Estimated by a model fitted to DFT

Within ML-predicted r²SCAN+rVV10, the hexagonal aluminum diboride (10-11)/cubic zinc telluride (110) interface (remark: this method failed a lab check: work of separation) is found to have a work of separation of 0.54 J/m².
the cubic nickel monoaluminide (111)/tetragonal MnIr (101) interface was studied in ML-predicted r²SCAN+rVV10, where its work of separation equals 3.97 J/m².
the cubic cobalt monosilicide (100)/hexagonal YGa₂ (10-11) interface was studied in ML-predicted r²SCAN+rVV10, where its work of separation equals 2.42 J/m².
the tetragonal V₃B₂ (100)/cubic VTc (110) interface was studied in ML-predicted r²SCAN+rVV10, where its work of separation equals 5.56 J/m².
Within ML-predicted r²SCAN+rVV10, the cubic lanthanum dihydride (111)/tetragonal zirconia (001) interface (remark: this method failed a lab check: work of separation) is found to have a work of separation of 1.58 J/m².
the tetragonal tungsten disilicide (101)/orthorhombic BaCu₂Se₂ (001) interface was studied in ML-predicted r²SCAN+rVV10 (remark: this method failed a lab check: work of separation), where its work of separation equals 2.08 J/m².
Within ML-predicted r²SCAN+rVV10, the tetragonal cadmium diarsenide (100)/rhombohedral KDyS₂ (0001) interface is found to have a work of separation of 0.59 J/m².
the tetragonal CoPt (001)/cubic LaPt₂ (111) interface was studied in ML-predicted r²SCAN+rVV10, where its work of separation equals 3.6 J/m².
Within ML-predicted r²SCAN+rVV10, P4/nmm NdOCl(001) on Pnnm InS(100) is found to have a work of separation of 0.3 J/m².
the cubic cesium hexachlorostannate (110)/monoclinic hafnium triselenide (10-1) interface was studied in ML-predicted r²SCAN+rVV10, where its work of separation equals 0.26 J/m².
the orthorhombic Ru₅Si₃ (110)/cubic PrMg (110) interface was studied in ML-predicted r²SCAN+rVV10, where its work of separation equals 3.64 J/m².
Within ML-predicted r²SCAN+rVV10, the cubic scandium trialuminide (110)/cubic strontium titanate (100) interface (remark: this method failed a lab check: work of separation) is found to have a work of separation of 2.1 J/m².
Pm-3m ScPd3(111) on I41/amd Sn(100) was studied in ML-predicted r²SCAN+rVV10, where its work of separation equals 2.41 J/m².
the orthorhombic tin monosulfide (100)/hexagonal MgMoN₂ (10-12) interface was studied in ML-predicted r²SCAN+rVV10, where its work of separation equals 0.64 J/m².
the tetragonal CoPt (101)/cubic TiRu (100) interface was studied in ML-predicted r²SCAN+rVV10, where its work of separation equals 4.85 J/m².
the hexagonal zirconium monotelluride (10-10)/orthorhombic Y₃Ge₅ (011) interface was studied in ML-predicted r²SCAN+rVV10, where its work of separation equals 0.84 J/m².
Within ML-predicted r²SCAN+rVV10, the cubic Co₂MnAl (100)/tetragonal magnesium fluoride (110) interface (remark: this method failed a lab check: work of separation) is found to have a work of separation of 0.86 J/m².
Within ML-predicted r²SCAN+rVV10, the hexagonal ThNi₂ (0001)/cubic PtAl (100) interface is found to have a work of separation of 3.59 J/m².
Within ML-predicted r²SCAN+rVV10, Ta-terminated tantalum nitride (0001) (tungsten carbide structure) covered by yttrium (0001) (remark: this method has passed no lab check, and failed one on pairs that react) is found to have a work of separation of 3.53 J/m².
Within ML-predicted r²SCAN+rVV10, Pm-3m MgPd(111) on F-43m GaP(111)B (remark: this method failed a lab check: work of separation) is found to have a work of separation of 2.42 J/m².
P4/nmm ZrSiSe(001) on P4/nmm PrOCl(001) was studied in ML-predicted r²SCAN+rVV10 (remark: this method failed a lab check: work of separation), where its work of separation equals 0.25 J/m².
the cubic Li₂AgSb (110)/orthorhombic potassium peroxide (010) interface was studied in ML-predicted r²SCAN+rVV10, where its work of separation equals 0.6 J/m².
lithium oxide (110) (antifluorite structure) covered by strontium (001) was studied in ML-predicted r²SCAN+rVV10 (remark: this method failed a lab check: a work of adhesion's change between two substrates), where its work of separation equals 0.67 J/m².
Within ML-predicted r²SCAN+rVV10, the cubic lithium (110)/hexagonal niobium nitride (10-10) interface is found to have a work of separation of 2.39 J/m².